Approximate values from a learned model for real and hypothetical materials (not simulated directly):

| Crystal | Symmetry | System | Method | Remark | Formation energy for E_F in the middle of the band gap [eV] |
|---|---|---|---|---|---|
| YTaO4 | Pnc2 | tantalum interstitial, defect formation energy minimized over growth conditions | ML-r²SCAN with HSE06 band edges | further charges may be stable | -0.43 |
| Sb2Mg2O7 | Imm2 | magnesium interstitial, defect formation energy minimized over growth conditions | ML-r²SCAN with HSE06 band edges | further charges may be stable | 0.40 |